Learned estimates of DFT results for materials that may not exist

| compound | space group | method | absorption of a small sphere in water (400 to 700 nm) [μm²/μm³] |
|---|---|---|---|
| Mg2Pt2InGa3 | Cm | ML-DFT (r2SCAN) | 17.3 |
| Mg3Zr12Co4Pb13C6 | I-43m | ML-DFT (r2SCAN) | 11.5 |